Learned estimates of DFT results for materials that may not exist (not first-principles results)

At the ML-r2SCAN+D4 level, triclinic Bi<sub>3</sub>GeO<sub>2</sub>Te<sub>4</sub> (space group P-1, No. 2) shows a modulus of rigidity of 13.8 GPa.